Task: estimate the ML-r2SCAN with HSE06 band edges result for the V$_{3}$Sb/c-BN(110) metal-semiconductor junction (remark: this method failed a lab check).
Answer: n-type Schottky barrier 3.17 eV

Task: estimate the ML-r2SCAN with HSE06 band edges result for the LaGa$_{2}$/diamond(111) metal-semiconductor junction (remark: this method failed a lab check).
Answer: n-type Schottky barrier 3.95 eV

Task: estimate the ML-r2SCAN with HSE06 band edges result for the NbPtSi/Si(001) metal-semiconductor junction, with segregated Al (remark: this method failed a lab check).
Answer: n-type Schottky barrier 0.59 eV

Q: What does ML-r2SCAN with HSE06 band edges give for YZn12 on 6H-SiC(000-1) (remark: this method failed a lab check)?
A: The n-type Schottky barrier is 2.40 eV.